Estimates for ideal, clean interfaces

When the orthorhombic TiB (001)/orthorhombic WP2 (021) interface is calculated with estimated r2SCAN+rVV10, the W_sep is 3.59 J m⁻². When the hexagonal Zn (10-10)/hexagonal Ni3N (10-11) interface is calculated with estimated r2SCAN+rVV10, the W_sep is 3.85 J m⁻². When the cubic C (111)/rhombohedral CdCl2 (0001) interface is calculated with estimated r2SCAN+rVV10, the W_sep is 0.13 J m⁻². We ran estimated r2SCAN+rVV10 on Fm-3m ThN(100) on P4/nmm SnO(001) (remark: this method failed a lab check: work of separation) and found that its W_sep is 1.02 J m⁻². We ran estimated r2SCAN+rVV10 on I41/amd MoB(001) on C2/c SrAl4O7(001) (remark: this method failed a lab check: work of separation) and found that its W_sep is 1.66 J m⁻². When the tetragonal CoPt (001)/orthorhombic Cu3Al (001) interface is calculated with estimated r2SCAN+rVV10, the W_sep is 3.97 J m⁻². When Fm-3m NiSi2(110) on Pnma Ru2Si(010) is calculated with estimated r2SCAN+rVV10, the W_sep is 3.71 J m⁻². When the cubic Nb3Al2C (100)/orthorhombic GeS (001) interface is calculated with estimated r2SCAN+rVV10 (remark: this method failed a lab check: work of separation), the W_sep is 1.79 J m⁻². We ran estimated r2SCAN+rVV10 on Pm-3n Mo3Si(111) on F-43m BeS(111)B (remark: this method failed a lab check: work of separation) and found that its W_sep is 2.59 J m⁻². When the tetragonal Pt2Si (100)/cubic Pt (111) interface is calculated with estimated r2SCAN+rVV10, the W_sep is 3.62 J m⁻². We ran estimated r2SCAN+rVV10 on Pm-3m VTc(111) on I-42d CdSnAs2(110) (remark: this method failed a lab check: work of separation) and found that its W_sep is 3.15 J m⁻². We ran estimated r2SCAN+rVV10 on P21/m ZrSe3(101) on Pnma YScO3(001) and found that its W_sep is 0.75 J m⁻². We ran estimated r2SCAN+rVV10 on C2/m Y2Si2O7(110) on Fm-3m CaS(100) and found that its W_sep is 0.86 J m⁻². We ran estimated r2SCAN+rVV10 on the cubic FeSi (110)/rhombohedral B6As (0001) interface and found that its W_sep is 2.93 J m⁻². We ran estimated r2SCAN+rVV10 on RuAl (110) on a MgO (001) (rock salt structure) substrate (remark: this method failed a lab check: a work of adhesion's change between two substrates) and found that its W_sep is 0.95 J m⁻². We ran estimated r2SCAN+rVV10 on the hexagonal Ta2AlC (0001)/cubic Nb3Sn (100) interface and found that its W_sep is 4.55 J m⁻².